Output of a DFT surrogate (not simulated directly):

[ML-DFT-r2SCAN] strontium chromate(VI) (SrCrO4) (space group I41/a, tetragonal): effective hole mass = 4 m_0
[ML-r2SCAN+rVV10] SrPdBr6 (space group R-3m, rhombohedral): effective hole mass = 1.2 m_0
[ML-r2SCAN+rVV10] ZnSnSbP (space group Cc, monoclinic): effective hole mass = 0.24 m_0
[ML-r2SCAN+U] Cu4Si3O10 (space group I41/amd, tetragonal): effective hole mass = 12 m_0
[ML-r2SCAN+rVV10, averaged at 300 K] Cd2TeSe (space group P-4m2, tetragonal): ⟨mh*⟩ = 0.6 m_0
[ML-r2SCAN+rVV10] Hf3H7KBr8O4 (space group P21, monoclinic): effective hole mass = 5 m_0
[ML-r2SCAN+U] YNi(SO4)(OH)3 (space group Pnma): effective hole mass = 8 m_0
[ML-r2SCAN+rVV10] Bi2AlO5 (space group P1, triclinic): effective hole mass = 2.7 m_0
[ML-r2SCAN+rVV10] C9H10Cl2N2 (space group P-1): effective hole mass = 7 m_0
[ML-r2SCAN+rVV10] CdNb2F12 (space group P-1, triclinic): effective hole mass = 20 m_0
[ML-DFT-r2SCAN] YPO4 (space group Cmcm): effective hole mass = 2.7 m_0
[ML-r2SCAN+U] neodymium dititanate (Nd2Ti2O7) (space group Fd-3m, cubic): effective hole mass = 1.8 m_0
[ML-DFT-r2SCAN] oxide argyrodite Li6O(PO4)Br: effective hole mass = 13 m_0
[ML-DFT-r2SCAN] Al5As3S3 (space group Pmm2): effective hole mass = 0.8 m_0
[ML-DFT-r2SCAN] YAuO3 (space group Pbcm): effective hole mass = 2.1 m_0
[ML-r2SCAN+rVV10] LiAc3GeTe3 (space group I4/m, tetragonal): effective hole mass = 0.7 m_0
[ML-r2SCAN+rVV10] Sc2GeSe4 (space group R-3m, rhombohedral): effective hole mass = 0.7 m_0
[ML-r2SCAN+rVV10] BaThP2Se8 (space group P42/mbc): effective hole mass = 1.4 m_0
[ML-r2SCAN+rVV10] Nd16Se9S3Br24 (space group C2/c): effective hole mass = 4 m_0
[ML-r2SCAN+U] Cu3VO5 (space group P1, triclinic): effective hole mass = 5 m_0
[ML-DFT-r2SCAN] ThClF3 (space group Pnma, orthorhombic): effective hole mass = 2.4 m_0
[ML-r2SCAN+rVV10] C8H8F6N2O4S2 (space group Cc): effective hole mass = 11 m_0
[ML-DFT-r2SCAN] KScF4 (space group P21/m): effective hole mass = 12 m_0
[ML-r2SCAN+rVV10] CsRbLi4As2 (space group Pmm2): effective hole mass = 0.6 m_0